formula & space group & method & valence spin splitting [meV] \\
\hline
KMg4SbTe3 & P-3m1 & ML-r2SCAN with spin–orbit coupling & 0.0 \\
monoclinic C2H2FeO4 & Cm, monoclinic & ML-r2SCAN with spin–orbit coupling & 0.6 \\
monoclinic C17H10Bi4O5 & C2/c, monoclinic & ML-r2SCAN with spin–orbit coupling & 0.0 \\
KSrSbBr6 & P312 & ML-r2SCAN with spin–orbit coupling & 36.7 \\
triclinic C18H16FSeO & P-1, triclinic & ML-r2SCAN with spin–orbit coupling & 0.0 \\
monoclinic Ba3(UO2)2(As2O7)(AsO4)2 & C2/c, monoclinic & ML-r2SCAN with spin–orbit coupling & 0.0 \\
monoclinic LaGe4BiN2O12 & C2/c, monoclinic & ML-r2SCAN with spin–orbit coupling & 0.0 \\
orthorhombic C15H16N4O4 & C222_1, orthorhombic & ML-r2SCAN with spin–orbit coupling & 0.0 \\
FrPbBi & Imm2 & ML-r2SCAN with spin–orbit coupling & 88.4 \\
cubic Ca6ZrS8 & Fm-3m, cubic & ML-r2SCAN with spin–orbit coupling & 0.0 \\
triclinic Tl10GeH16S2O5 & P-1, triclinic & ML-r2SCAN with spin–orbit coupling & 0.0 \\
tetragonal K4OIBr & I4mm, tetragonal & ML-r2SCAN with spin–orbit coupling & 0.0 \\
orthorhombic C5NaF4N & Pnma, orthorhombic & ML-r2SCAN with spin–orbit coupling & 0.0 \\
triclinic Ca12MnV7O32 & P1, triclinic & ML-r2SCAN with spin–orbit coupling & 0.0 \\
monoclinic C18H24N6ScO4 & C2, monoclinic & ML-r2SCAN with spin–orbit coupling & 0.0 \\
Y3AuGeSe7 & P63 & ML-r2SCAN with spin–orbit coupling & 50.3 \\
trigonal Rb8Sc6GeSb6Se19 & P-3m1, trigonal & ML-r2SCAN with spin–orbit coupling & 0.0 \\
Mg13Ge3Bi6Se7S18 & P21 & ML-r2SCAN with spin–orbit coupling & 6.0 \\
rhombohedral BGdO2 & R-3m, rhombohedral & ML-r2SCAN with spin–orbit coupling & 0.0 \\
monoclinic Cs3La2YTe3Se12 & P2_1/c, monoclinic & ML-r2SCAN with spin–orbit coupling & 0.0 \\
triclinic P18H14OS2 & P-1, triclinic & ML-r2SCAN with spin–orbit coupling & 0.0 \\
rhombohedral CdHf(AlO3)2 & R-3, rhombohedral & ML-r2SCAN with spin–orbit coupling & 0.0 \\
orthorhombic NaLiZnH4 & Cmcm, orthorhombic & ML-r2SCAN with spin–orbit coupling & 0.0 \\
monoclinic TlHg3Sb2Te3Br12F3 & Cm, monoclinic & ML-r2SCAN with spin–orbit coupling & 15.4 \\
Na2BeGeP2 & P3m1 & ML-r2SCAN with spin–orbit coupling & 0.0 \\
orthorhombic Y2OSe2 & Cmc2_1, orthorhombic & ML-r2SCAN with spin–orbit coupling & 0.2 \\
triclinic C16H11N3 & P-1, triclinic & ML-r2SCAN with spin–orbit coupling & 0.0 \\
monoclinic C4H11CuIF4N & P2_1/m, monoclinic & ML-r2SCAN with spin–orbit coupling & 0.0 \\
LiGeO2F & Pbca & ML-r2SCAN with spin–orbit coupling & 0.0 \\
Ba(H2PO4)2 & P1 & ML-r2SCAN with spin–orbit coupling & 0.3 \\
Sr4Mg3Hg2F18 & Pm & ML-r2SCAN with spin–orbit coupling & 1.2 \\
monoclinic ordered Na1.5K0.5SnSe3 & C2/m, monoclinic & ML-r2SCAN with spin–orbit coupling & 0.0 \\